Surrogate-model predictions

- wurtzite ZnO, complex of an extra H atom between lattice sites and an extra F atom between lattice sites at nearest-neighbour separation: ML-HSE06 binding energy for all-neutral constituents 3.02 eV
- monoclinic HfO2, Li on Hf's site next to interstitial Na: estimated HSE06 energy gain upon Li_Hf(0) + Na_i(+1) → Li_Hf–Na_i(+1) 1 eV
- Si-I, Ag on Si's site next to interstitial Cl: ML-estimated HSE06 binding energy for Ag_Si(0) + Cl_i(+1) → Ag_Si–Cl_i(+1) 0.87 eV
- HfSiO4 (I41/amd), nearest-neighbor pair of Na substituting for Hf and Ge substituting for Si: ML-predicted HSE06 complex binding energy for total charge +2 -0.07 eV
- alpha-quartz SiO2, nearest-neighbour configuration of a vacant Si site and an extra Fe atom between lattice sites: surrogate HSE06 binding energy (positive if they attract) (v_Si(0) + Fe_i(+1) → v_Si–Fe_i(+1)) 3.98 eV
- 4H-SiC (P63mc), P on C's site next to a vacancy of C: estimated HSE06 reaction energy gain for P_C(+1) + v_C(0) → P_C–v_C(+1) 0.73 eV
- wurtzite GaN (P63mc), substitutional C on the Ga sublattice next to an Y_Ga substitution: ML-estimated HSE06 binding energy for C_Ga(+1) + Y_Ga(0) → C_Ga–Y_Ga(+1) 0.6 eV
- m-ZrO2, N_O-Se_O complex: ML-predicted HSE06 reaction energy gain for N_O(+1) + Se_O(0) → N_O–Se_O(+1) 1.55 eV